Machine-learning estimates, not calculations

Pm-3m MgAu (111)/Cmc2<sub>1</sub> WP<sub>2</sub> (111) interface
functional: ML-predicted r2SCAN+rVV10
work per unit area to separate the interface into two free surfaces: 1.94 J m-2

R-3m Ti<sub>5</sub>Al<sub>2</sub>C<sub>3</sub> (0001)/P-4m2 InGaSb<sub>2</sub> (100) [zincblende (110)] interface
functional: ML-predicted r2SCAN+rVV10
remark: this method failed a lab check: work of separation
work per unit area to separate the interface into two free surfaces: 2.62 J m-2

Fm-3m Pt (100)/P6/mmm ThNi<sub>2</sub> (10-10) interface
functional: ML-predicted r2SCAN+rVV10
work per unit area to separate the interface into two free surfaces: 5.59 J m-2

Cu<sub>3</sub>Au (111)/MgWO<sub>4</sub> (010)
functional: ML-predicted r2SCAN+rVV10
remark: this method failed a lab check: a work of adhesion's change between two substrates
reversible work per unit area to separate the interface into two free surfaces: 0.67 J m-2

Pm-3m TiRe(110) on Fddd Sc2Se3(001)
functional: ML-predicted r2SCAN+rVV10
remark: this method failed a lab check: work of separation
work per unit area to separate the interface into two free surfaces: 2.03 J m-2

P6/mmm CoSn (20-21)/P6<sub>3</sub>/mmc Mg (10-10) interface
functional: ML-predicted r2SCAN+rVV10
work per unit area to separate the interface into two free surfaces: 1.77 J m-2

Na (110)/WSi-terminated W<sub>5</sub>Si<sub>3</sub> (110)
functional: ML-predicted r2SCAN+rVV10
remark: this method has passed no lab check, and failed one on pairs that react
reversible work per unit area to separate the interface into two free surfaces: 1.5 J m-2

Pm-3m CoAl (110)/P6<sub>3</sub>/mmc CuScO<sub>2</sub> (11-20) interface
functional: ML-predicted r2SCAN+rVV10
remark: this method failed a lab check: work of separation
work per unit area to separate the interface into two free surfaces: 1.51 J m-2

Im-3m Ir<sub>3</sub>Ge<sub>7</sub> (100)/P4/mmm FeNi (001) interface
functional: ML-predicted r2SCAN+rVV10
work per unit area to separate the interface into two free surfaces: 3.18 J m-2

Cc Ga<sub>2</sub>Se<sub>3</sub> (010)/P-4m2 Si<sub>3</sub>Ge (112) [diamond structure (110)] interface
functional: ML-predicted r2SCAN+rVV10
work per unit area to separate the interface into two free surfaces: 1.7 J m-2

Pm-3m LaMg (100)/P6<sub>3</sub>/mmc C (0001) interface
functional: ML-predicted r2SCAN+rVV10
work per unit area to separate the interface into two free surfaces: 1.14 J m-2

P6<sub>3</sub>/mmc Pt<sub>2</sub>Si<sub>3</sub> (0001)/F-43m GaAs (111)B interface
functional: ML-predicted r2SCAN+rVV10
remark: this method failed a lab check: work of separation
work per unit area to separate the interface into two free surfaces: 2.08 J m-2

P4/mmm TaRu (110)/R-3m YOF (01-12) interface
functional: ML-predicted r2SCAN+rVV10
remark: this method failed a lab check: work of separation
work per unit area to separate the interface into two free surfaces: 1.71 J m-2

P4<sub>1</sub>2<sub>1</sub>2 Ti<sub>5</sub>Si<sub>4</sub> (001)/Fm-3m CaSe (100) interface
functional: ML-predicted r2SCAN+rVV10
remark: this method failed a lab check: work of separation
work per unit area to separate the interface into two free surfaces: 0.99 J m-2

P-62m Yb<sub>3</sub>Si<sub>5</sub> (10-11)/P4/nmm ZrSiS (001) interface
functional: ML-predicted r2SCAN+rVV10
work per unit area to separate the interface into two free surfaces: 1.02 J m-2

R-3m PdCoO<sub>2</sub> (0001)/Fd-3m ZrW<sub>2</sub> (111) interface
functional: ML-predicted r2SCAN+rVV10
work per unit area to separate the interface into two free surfaces: 6.28 J m-2

I4/mmm Rb<sub>2</sub>CaH<sub>4</sub> (001)/P4<sub>2</sub>/mcm AgTaF<sub>6</sub> (001) interface
functional: ML-predicted r2SCAN+rVV10
work per unit area to separate the interface into two free surfaces: 0.84 J m-2

Fm-3m PaAs (100)/R32 Ni<sub>3</sub>Se<sub>2</sub> (10-11) interface
functional: ML-predicted r2SCAN+rVV10
work per unit area to separate the interface into two free surfaces: 2.07 J m-2

P4/mmm TiAlN<sub>2</sub> (001) [rock salt (100)]/I4/mcm Mo<sub>2</sub>B (211) interface
functional: ML-predicted r2SCAN+rVV10
work per unit area to separate the interface into two free surfaces: 3.23 J m-2

P63/mmc V2AlC(10-10) on Pm-3m ScPt(110)
functional: ML-predicted r2SCAN+rVV10
work per unit area to separate the interface into two free surfaces: 2.18 J m-2

Ca (111)/CaZrO<sub>3</sub> (001)
functional: ML-predicted r2SCAN+rVV10
remark: this method failed a lab check: a work of adhesion's change between two substrates
reversible work per unit area to separate the interface into two free surfaces: 1.14 J m-2

Fm-3m MgS (100)/Pmn2<sub>1</sub> Cu<sub>2</sub>ZnSiS<sub>4</sub> (010) interface
functional: ML-predicted r2SCAN+rVV10
work per unit area to separate the interface into two free surfaces: 0.36 J m-2

P63/mmc AlTi4N3(0001) on C2/c BiO2(100)
functional: ML-predicted r2SCAN+rVV10
remark: this method failed a lab check: work of separation
work per unit area to separate the interface into two free surfaces: 6.12 J m-2

F-43m CuBr(110) on Pmc21 ScAlN2(110) [wurtzite (10-10)]
functional: ML-predicted r2SCAN+rVV10
work per unit area to separate the interface into two free surfaces: 0.97 J m-2

Ag(111) on LaPO4(001) (monazite structure)
functional: ML-predicted r2SCAN+rVV10
remark: this method failed a lab check: a work of adhesion's change between two substrates
reversible work per unit area to separate the interface into two free surfaces: 0.59 J m-2

C2/m Nb<sub>6</sub>C<sub>5</sub> (11-1)/P6/mmm LaZn<sub>5</sub> (0001) interface
functional: ML-predicted r2SCAN+rVV10
work per unit area to separate the interface into two free surfaces: 2.97 J m-2

I-42m Cu<sub>2</sub>CdSiTe<sub>4</sub> (110)/R-3m RbErS<sub>2</sub> (10-14) interface
functional: ML-predicted r2SCAN+rVV10
work per unit area to separate the interface into two free surfaces: 0.47 J m-2

P6/mmm LaGa<sub>2</sub> (0001)/Pm-3m ScRh<sub>3</sub> (100) interface
functional: ML-predicted r2SCAN+rVV10
work per unit area to separate the interface into two free surfaces: 3.94 J m-2

Cmcm LaRh (001)/P6<sub>3</sub>/mmc Co (0001) interface
functional: ML-predicted r2SCAN+rVV10
work per unit area to separate the interface into two free surfaces: 2.74 J m-2

I4/mmm SrGa<sub>4</sub> (112)/Im-3 IrAs<sub>3</sub> (100) interface
functional: ML-predicted r2SCAN+rVV10
remark: this method failed a lab check: work of separation
work per unit area to separate the interface into two free surfaces: 1.45 J m-2

P-3m1 Sb<sub>2</sub>Te (0001)/P6<sub>3</sub>mc CdSe (0001)A interface
functional: ML-predicted r2SCAN+rVV10
remark: this method failed a lab check: work of separation
work per unit area to separate the interface into two free surfaces: 0.32 J m-2

Pm-3m ZrRh<sub>3</sub> (100)/R-3m Bi (0001) interface
functional: ML-predicted r2SCAN+rVV10
work per unit area to separate the interface into two free surfaces: 2.42 J m-2